Every entry in this file is a machine-learned estimate of what the listed functional would return, not a calculated or measured result. Some random noise has been added.

ML-estimated r2SCAN | Mg on the Si sublattice at an interface site in the Sr/Si(110) stack (remark: an idealized interface) | segregation energy (negative when the best interface site is more stable than a site inside the semiconductor) | -3.1 eV
Turning to the RhSi/Ge(110) heterointerface hosting the Ga-on-Ge substitution (remark: an idealized interface), the ML-estimated r2SCAN energy of segregation (dopant at the optimal interface site minus dopant in the semiconductor) amounts to about -0.7 eV.
Using ML-estimated r2SCAN, we find that the energy of segregation (dopant at the optimal interface site minus dopant in the semiconductor) for a single Ti interstitial at the plane of contact between NbAu2 and Si(111) (remark: an idealized interface) is -0.87 eV.
Turning to the HfNi2Si2/Si(001) interface with B substituting for Si (remark: an idealized interface), the ML-estimated r2SCAN segregation energy per dopant atom amounts to -0.8 eV.
At the ML-estimated r2SCAN level, the best-site segregation energy (interface minus semiconductor interior) for an interstitial W atom at the junction of Yb3Ge5 (AlB2 type with ordered vacancies) and Ge(001) (remark: an idealized interface) is -2.39 eV.
ML-estimated r2SCAN | the Pt2Si/Si(111) heterointerface hosting an interstitial O atom (remark: an idealized interface) | segregation energy (final minus initial energy as the dopant leaves the semiconductor interior for the best interface site) | 0.1 eV
System: interstitial B at an interface site in the YSi (CrB type)/Ge(110) stack (remark: an idealized interface); functional: ML-estimated r2SCAN; dopant segregation energy: -1.8 eV.
We report the ML-estimated r2SCAN interface segregation energy for an interstitial Pt atom at the interface of VSi2 on Si(110) (remark: an idealized interface) as about -2.4 eV.
The ML-estimated r2SCAN functional places the best-site segregation energy for the Ti2In5/Si(111) heterointerface hosting one Bi atom in place of a host Si atom (remark: an idealized interface) at about -1.4 eV.
Within the ML-estimated r2SCAN approximation, the dopant segregation energy for the B-on-Ge substitution located at the Ge(111)/Na boundary (remark: an idealized interface) takes the value -0.10 eV.
[ML-estimated r2SCAN] The segregation energy (negative when the best interface site is more stable than a site inside the semiconductor) for one Sc atom in an interstitial position at the interface that Si(111) forms with LaB6 (remark: an idealized interface) is -1.7 eV.
For the F interstitial at the boundary between Ge(001) and a film of Sc5Pb3 (relaxed from COD 2310215) (remark: an idealized interface), the bulk-to-interface segregation energy at the ML-estimated r2SCAN level of theory is -1.6 eV.
Density functional theory with ML-estimated r2SCAN puts the dopant segregation energy for an extra H atom between lattice sites sitting between the Zr2Si film and the Ge(001) surface (remark: an idealized interface) at -1.8 eV.
